ML-r2SCAN+rVV10 predicts that a film of TiSe2(0001) on Co2B(110) has a minimum distance across the interface d_min of 2.34 Å.